ML estimates for real and hypothetical materials (not calculations)

Compound  Symmetry  Functional  Minimum unscreened plasma frequency [eV]
orthorhombic Ti<sub>3</sub>Rh<sub>3</sub>Pt<sub>2</sub>  Pmmm  ML-r²SCAN  3.45
Fe2Al3In4  C2/m  ML-r²SCAN  2.33
monoclinic Ba<sub>6</sub>Y<sub>2</sub>Mg<sub>4</sub>Ga<sub>14</sub>Ge<sub>9</sub>  Cm  ML-r²SCAN  1.52
rhombohedral MnCaN  R3m  ML-r2SCAN+rVV10  0.78
monoclinic Ba<sub>2</sub>Sr<sub>4</sub>Ca<sub>3</sub>  C2/m  ML-r²SCAN  1.61
hexagonal YHf<sub>7</sub>Ge<sub>8</sub>Pt<sub>4</sub>O<sub>8</sub>  P-6  ML-r²SCAN  0.26
monoclinic AuGe<sub>5</sub>  C2/m  ML-r²SCAN  2.65
monoclinic La<sub>3</sub>AuSn<sub>3</sub>  C2/m  ML-r²SCAN  1.30
tetragonal Ti<sub>6</sub>InGe<sub>2</sub>  P4<sub>2</sub>/mnm  ML-r²SCAN  1.45
IrCu4ScAl2  P1  ML-r²SCAN  3.53
hexagonal Pt<sub>4</sub>PdSb  P6/mmm  ML-r²SCAN  4.21
orthorhombic Sc<sub>2</sub>Ni<sub>5</sub>Al  Pbam  ML-r²SCAN  2.43
orthorhombic Ca<sub>6</sub>Mg<sub>5</sub>Au  Cmmm  ML-r²SCAN  4.49
monoclinic YRe<sub>2</sub>O<sub>6</sub>  P2<sub>1</sub>/c  ML-r²SCAN  0.75
BaNi  Pmma  ML-r²SCAN  1.56
tetragonal CeRh<sub>2</sub>Si<sub>2</sub>  I4/mmm  ML-r²SCAN  2.50